Machine-learning estimates, not calculations

At the surrogate r2SCAN+rVV10 level, hexagonal MnAs (101̄0) grown on orthorhombic LaGaO₃ (100) (remark: this method failed a lab check: work of separation) shows a work of separation per unit area of 1.2 J/m². According to surrogate r2SCAN+rVV10, Im-3m Na(110) on Fm-3m YSb(100) has a work of separation per unit area of 0.6 J/m². According to surrogate r2SCAN+rVV10, tetragonal FePt (100) grown on hexagonal WC (112̄0) has a work of separation per unit area of 4.6 J/m². At the surrogate r2SCAN+rVV10 level, TiAl (101) in contact with TaSi₂ (0001) (remark: this method has passed no lab check, and failed one on pairs that react) shows an interface separation energy of 4.3 J/m².